Values estimated by a neural network.

tetragonal SiSb3Pd7Pt2Se2 (space group I4/mmm, No. 139) by ML-r²SCAN => R(550 nm) 62.1 %
monoclinic NiPdB4 (space group P21/c, No. 14) by ML-r²SCAN => R(550 nm) 46.9 %
monoclinic Ir16ZnSi15 (space group Cm, No. 8) by ML-r²SCAN => R(550 nm) 41.5 %
orthorhombic CaAu4Zn (space group Pmma, No. 51) by ML-r²SCAN => R(550 nm) 70.2 %
rhombohedral YVN2 (space group R-3m, No. 166) by ML-r²SCAN => R(550 nm) 38.6 %
hexagonal Zr2NiZn3 (space group P63/mmc, No. 194) by ML-r²SCAN => R(550 nm) 55.1 %
tetragonal AlGaCuNi3Mo6 (space group P4mm, No. 99) by ML-r²SCAN => R(550 nm) 59.3 %
YNiSi3 (space group Cmmm) by ML-r²SCAN => R(550 nm) 50.0 %